These calculated values have been blurred a little, so none is exact.

The approximate r²SCAN functional places the complex binding energy (positive means attraction) for Ca$_{Ga}^{-1}$ + F$_{O}^{+1}$ -> (Ca$_{Ga}$-F$_{O}$)$^{0}$ for the Ca-F pair (Ca$_{Ga}$–F$_{O}$) in beta-Ga$_{2}$O$_{3}$ (C2/m) at 0.84 eV.
System: N on O's site next to Si on La's site in hexagonal La2O3 (P-3m1); functional: approximate r²SCAN; complex binding energy (positive means attraction) for N$_{O}^{-1}$ + Si$_{La}^{+1}$ -> (N$_{O}$-Si$_{La}$)$^{0}$: about 0.9 eV.
Checked the approximate r2SCAN with HSE06 band edges n-type Schottky barrier height for the IrSn/4H-SiC (0001) metal-semiconductor junction (remark: this method failed its lab check) and got about 2.33 eV.
Approximate r2SCAN+rVV10 with HSE06 band edges predicts the VBO (bottom layer relative to the top layer) for Mo0.5W0.5Se2 on MgAl2Se4 (remark: this method failed a lab check: barrier for holes) to be 0.2 eV.
Approximate HSE06 puts the complex binding energy (positive means attraction) for neutral defects for the N-vacancy pair (N$_{O}$–V$_{Ga}$) in GaInO$_{4}$Zn (P2/m, ordered mixed crystal) (remark: the host may rearrange around N_O–v_Ga(0); the host may rearrange around v_Ga(0); v_Ga can rearrange into a lower defect) at 3.24 eV.
If you need the energy of the lowest-lying structure found with net charge 0 and pair distance 4.41 Å, referenced to the closest pair for the As-N pair (As$_{Ge}$–N$_{O}$) in rutile GeO$_{2}$ (P4$_{2}$/mnm), approximate r²SCAN gives 0.57 eV.
For Fm-3m MgO (100) deposited on Ima2 Ba$_{2}$In$_{2}$O$_{5}$ (100), approximate r2SCAN+rVV10 with HSE06 band edges gives the CBO (film relative to the substrate) as 1.95 eV.
When the Mo (100)/monolayer phosphorene contact (remark: the sheet didn't stay whole) is treated with approximate r2SCAN+rVV10, the energy per unit area to separate the interface into unrelaxed slabs is about 6.51 J/m².
For the change in electron Schottky barrier height for As substituting for Si in atomic layer 2 of the interface between amorphous Ti$_{0.50}$Si$_{0.50}$ and Si (site 1, coordinated by 1 Ti and 4 Si, sample 11), the approximate HSE06+SOC value is about 0.00 eV.
Approximate r2SCAN (VASP, relaxed, force limit: 0.015, spin orbit: False) | sample 2 of the contact of amorphous Ti$_{0.50}$(Si,Ge)0.50 on Si$_{0.5}$Ge$_{0.5}$ with Ge replaced by Sb at plane 4, site 3 (1 Ge and 3 Si neighbours) | impurity segregation energy from the bulk | about -0.54 eV
Within approximate dielectric-dependent hybrid+SOC, the CBO (second layer relative to the first layer) for β-Al0.25Ga1.75O3/β-Al1.25Ga0.75O3 on β-Al0.5Ga1.5O3(001) comes to 0.8 eV.
In the approximate r²SCAN description of diffusion of interstitial Au in 4H-CSi (+1 charge state), the 2D migration barrier in the (0 0 1) plane is 1.08 eV.
Approximate r2SCAN with HSE06 band edges | the Ca/AlAs (110) metal-semiconductor junction (remark: this method failed a lab check: a barrier's change between two contacts on one III–V crystal; this method failed a lab check: a barrier's change between two nitrides or other such compounds on Si or Ge) | n-type Schottky barrier height | about 0.50 eV
Density functional theory with approximate r²SCAN puts the segregation energy from bulk Si$_{0.25}$Ge$_{0.75}$ for O as an interstitial at the interface of Ge on Si0.25Ge0.75(001) (0.79×10¹⁴ per cm²) (remark: the alloy is an ordered stand-in) at about 0.0 eV.
In approximate PBE0, the complex binding energy (positive means attraction) for N$_{O}^{+5}$ + Y$_{Hf}^{+1}$ -> (N$_{O}$-Y$_{Hf}$)$^{+6}$ associated with the N-Y pair (N$_{O}$–Y$_{Hf}$) in ordered Hf$_{0.5}$Zr$_{0.5}$O$_{2}$ (Pc, ordered mixed crystal) (remark: the host may rearrange around N_O–Y_Hf(+6); N_O–Y_Hf(+6) may not be converged; the host may rearrange around N_O(+5); N_O(+5) may not be converged; the host may rearrange around Y_Hf(+1)) is about 1.23 eV.
Modelling 1L-ZrSSe/1L-PtSe$_{2}$ with approximate r2SCAN+rVV10 with HSE06 band edges, one finds that the CBO (top layer relative to the bottom layer) is about -0.96 eV.
For 1L-WTe$_{2}$/1L-HfS$_{2}$ (remark: unreliable, as it has next to no gap), the CBO (top layer relative to the bottom layer) expected from approximate r2SCAN+rVV10 with HSE06 band edges is about 1.25 eV.
